crystal & method & remark & φ$_{Bn}$ [eV] \\
\hline
AuSn(0001) on an InSb(100) substrate & ML-r2SCAN+rVV10 with HSE06 band edges & this method failed a lab check & -0.08 \\